These calculated values have been blurred a little, so none is exact

When a nearest-neighbor pair of Zr at an Al site and C in place of one Al atom in α-Al2O3 is calculated with approximate HSE06 (remark: C_Al–Zr_Al(0) has rearranged away from the named sites), the transition level for +2/0 relative to the VBM is 4.35 eV.
When the N_i-N_i pair in wurtzite AlN (P63mc) is calculated with approximate HSE06, the +1/0 level, VBM-referenced is 2.37 eV.
We ran approximate HSE06 on a single C atom replacing Si directly beside the V_Si defect in beta-Si3N4 (P63/m) (remark: the host may rearrange around C_Si–v_Si(-2); C_Si–v_Si(-4) may not be converged; C_Si–v_Si can rearrange into a lower defect) and found that its -2/-4 level relative to the VBM is 3.25 eV.
When the O monovacancy in the first coordination shell of a vacant O site in α-SnO (P4/nmm) is calculated with approximate HSE06, the +2/0 ionization level above the VBM is 0.27 eV.
When B occupying one Si site and B occupying one Si site side by side in β-SiC is calculated with approximate HSE06, the 0/-1 charge-state transition energy above the VBM is 1.18 eV.
When the Ga-on-Si substitution and an extra Fe atom between lattice sites on neighbouring sites in c-Si is calculated with approximate HSE06 (remark: at or just beyond a band edge in HSE06), the 0/-1 level relative to the VBM is 1.21 eV.
We ran approximate HSE06 on a silicon atom occupying a boron site next to silicon substituting for boron in cubic BAs and found that its thermodynamic +2/+1 level above the valence band is 1.34 eV.
When the Zr_La-V_O complex in hexagonal La2O3 (P-3m1) is calculated with approximate HSE06, the -2/-3 thermodynamic level (from VBM) is 5.2 eV.
When a vacant O site beside an O vacancy in bixbyite Sc2O3 is calculated with approximate HSE06, the position of the 0/-1 level above the VBM is 4.81 eV.
We ran approximate HSE06 on Sr at a site normally held by Hf in the first coordination shell of Sr on the Hf sublattice in polar orthorhombic HfO2 and found that its 0/-1 ionization level above the VBM is 0.79 eV.
When the nearest-neighbour pair of the V_O defect and Sc substituting for Hf in HfZrO4 (Pc) (an ordered alloy) is calculated with approximate HSE06, the -1/-2 ionization level above the VBM is 5.32 eV.
When the B_Si substitutional defect and an extra H atom between lattice sites side by side in α-quartz SiO2 is calculated with approximate HSE06, the ε(+1/0) above the valence band maximum is 0.44 eV.
We ran approximate HSE06 on a nearest-neighbor pair of interstitial gallium and a S_O substitution in β-Ga2O3 (remark: S_O–Ga_i(+3) may not be converged) and found that its transition level above valence band (+3/+1) is 3.11 eV.
When F in place of one O atom paired with substitutional N on the O sublattice in quartz-type GeO2 is calculated with approximate HSE06 (remark: F_O–N_O(0) has rearranged away from the named sites; at or just beyond a band edge in HSE06), the location of ε(0/-2) above the valence band edge is 5.5 eV.
When carbon in place of one oxygen atom paired with a vacancy on the oxygen site in bixbyite In2O3 (Ia-3) is calculated with approximate HSE06 (remark: C_O–v_O(+6) may not be converged; the host may rearrange around C_O–v_O(+4)), the transition level for +6/+4 relative to the VBM is 1.84 eV.
When B on Mg's site in MgO (Fm-3m) is calculated with approximate HSE06, the 0/-1 level, VBM-referenced is 6.05 eV.
When S on Ge's site next to interstitial O in diamond-cubic Ge (Fd-3m) is calculated with approximate HSE06, the thermodynamic charge transition level (+1/0) from the valence band is 0.4 eV.
When a vacant O site beside an O vacancy in Si2N2O (Cmc21) is calculated with approximate HSE06 (remark: v_O–v_O(+4) may not be converged), the thermodynamic charge transition level (+4/+2) from the valence band is 0.54 eV.
When Ca at a Zr site next to Ge replacing a Zr atom in monoclinic ZrO2 is calculated with approximate HSE06, the ε(-2/-4) referenced to the valence band edge is 4.16 eV.
We ran approximate HSE06 on one O atom in place of a host P atom and the N_P substitutional defect side by side in zinc-blende InP and found that its transition level above valence band (+1/0) is 1.04 eV.
When a vacancy on the O site in HfSiO4 (I41/amd) is calculated with approximate HSE06, the +2/0 ionization level above the VBM is 3.24 eV.
When the Cd_Ga-Mn_Ga pair in α-GaN is calculated with approximate HSE06, the 0/-1 level relative to the VBM is 1.66 eV.
We ran approximate HSE06 on F on O's site next to a vacancy of Al in rhombohedral LaAlO3 (remark: the host may rearrange around F_O–v_Al(+1)) and found that its energy of the +1/-2 transition above the valence band top is 1.27 eV.
We ran approximate HSE06 on the Mg_Ga-V_As complex in zinc-blende GaAs (F-43m) and found that its +2/0 level relative to the VBM is 0.1 eV.
When the V_Zn-V_Zn pair in zinc-blende ZnSe is calculated with approximate HSE06 (remark: v_Zn–v_Zn(0) can rearrange into a lower defect; the host may rearrange around v_Zn–v_Zn(0); v_Zn–v_Zn can rearrange into a lower defect), the ε(0/-2) − E_V is 0.89 eV.
We ran approximate HSE06 on O in place of one N atom in h-BN (P63/mmc) and found that its ε(+1/0) referenced to the valence band edge is 4.5 eV.
We ran approximate HSE06 on a chlorine atom occupying an oxygen site next to an oxygen vacancy in cuprite (Cu2O) and found that its 0/-1 level, VBM-referenced is 1.68 eV.
We ran approximate HSE06 on the O_i-O_i complex in cubic Y2O3 (Ia-3) (remark: O_i–O_i(-4) is lower with its parts further apart) and found that its transition level above valence band (-2/-4) is 3.09 eV.